{"compound": "amorphous SiO2-MgO-Al2O3 (molar ratio 56.1:41.8:2)", "method": "ML-r2SCAN", "remark": "a learned potential made the glass", "ε(0)": 6.49}
{"compound": "BiOI monolayer/Ti3C2Cl2", "method": "ML-r2SCAN+rVV10", "unrelaxed interfacial cleavage energy [J m-2]": 0.22}
{"compound": "interface between TiO2 and SiGe", "method": "ML-r2SCAN with hybrid band edges", "remark": "a learned potential made the glass; this method failed a lab check", "electron tunneling barrier [eV]": 0.42}
{"compound": "GdInO3 (121)", "space_group": "Pnma, #62", "method": "an ML model of the study of adsorption in HSE06 (starting from r2SCAN's structures)", "DFT-HSE06 adsorption energy of atomic fluorine [eV]": 0.21}
{"compound": "PbSb2B6P6Te", "space_group": "Pm, #6", "method": "ML-HSE06", "estimated bandgap energy [eV]": 0.45}
{"compound": "Ag2ZnGeS4 (102)", "space_group": "I-42m, #121", "method": "ML-r2SCAN", "surface energy γ [J m-2]": 0.43}
{"compound": "GaTe monolayer/AuIn2(111)", "method": "ML-r2SCAN+rVV10", "unrelaxed interfacial cleavage energy [J m-2]": 0.33}
{"compound": "MgPd7S16O40", "space_group": "P-1, #2", "method": "ML-HSE06+D3", "estimated bandgap energy [eV]": 2.67}
{"compound": "FrCuCdSnSe4", "space_group": "I-4, #82", "method": "ML-r2SCAN+rVV10", "remark": "without LO-TO splitting", "highest-frequency Γ mode without LO–TO splitting [1/cm]": 227}
{"compound": "tetragonal HfO2(001)/tetragonal Pb2ZrTiO6(110) [perovskite (100)] stack", "method": "ML-r2SCAN+rVV10", "remark": "this method failed a lab check", "work of separation (WoS) [J m-2]": 1.63}
{"compound": "LiCl(110) with a Hf(0001) overlayer", "method": "ML-r2SCAN+rVV10 with HSE06 band edges", "barrier height Φ_Bn [eV]": 2.75}
{"compound": "LaC2/β-Ga2O3(-201) interface", "method": "ML-r2SCAN", "areal energy density of the interface [J m-2]": -2.72}
{"compound": "CH3NdO7Se", "space_group": "P4_1, #76", "method": "ML-r2SCAN+rVV10", "elastic shear modulus [GPa]": 23.9}
{"compound": "Sc3InSe6", "space_group": "P2_12_12, #18", "method": "ML-HSE06", "estimated bandgap energy [eV]": 1.55}
{"compound": "CuC2NH2F (001)", "space_group": "P-1, #2", "system": "from the bulk band edges", "method": "ML-HSE06", "ionization energy [eV]": 5.52}
{"compound": "RbAc2VO6", "space_group": "R3c, #161", "method": "ML-DD-RSH-CAM", "estimated bandgap energy [eV]": 5.88}